Values estimated by a neural network for materials that may not exist (not first-principles results):

According to ML-r2SCAN+U, CaMgCu4O8 (P3c1) (300 K) has a lattice thermal conductivity κ_pure of isotopically pure material of 8.1 W m⁻¹ K⁻¹.